Surrogate-model predictions

crystal & space group & system & method & migration barrier [eV] \\
\hline
monoclinic zirconium dioxide & P2_1/c & C_i migration, neutral & surrogate r2SCAN meta-GGA & 2.18 \\
3C-silicon carbide & F-43m & Cd_i migration, neutral & surrogate HSE06 hybrid DFT & 1.62 \\
zinc(II) selenide & - & vacancy-assisted diffusion of substitutional Te on Se sites, +2 charge state & estimated HSE06 hybrid DFT & 1.8 \\
zinc(II) oxide & - & Sn_i migration, neutral & ML-HSE06 hybrid DFT & 0.87 \\
titanium mononitride & - & vacancy-assisted diffusion of substitutional B on N sites & ML-r2SCAN meta-GGA & 3.95 \\
fluorite-type calcium fluoride & Fm-3m & vacancy-assisted diffusion of substitutional Cl on F sites, -1 charge state & estimated HSE06 hybrid DFT & 2.9 \\
corundum aluminum oxide & R-3c & Sn_i migration, +2 charge state & ML-predicted r2SCAN meta-GGA & 2.58 \\
ZnS & F-43m & Hf migration by the vacancy mechanism, zinc-blende, on Zn's site, paired with a vacancy of Zn, charge -1 & surrogate r2SCAN meta-GGA & 1.65 \\
C & Fd-3m & La migration by the interstitial mechanism, diamond-cubic, charge +1 & estimated r2SCAN meta-GGA & 3.14 \\
rutile germania & P4_2/mnm & B_i migration, +1 charge state & ML-estimated r2SCAN meta-GGA & 1.5 \\
tetragonal stannous oxide & P4/nmm & Sb_i migration, +5 charge state & ML-estimated r2SCAN meta-GGA & 1.57 \\
gallium(III) nitride & - & Fe_i migration, +3 charge state & ML-HSE06 hybrid DFT & 1.59 \\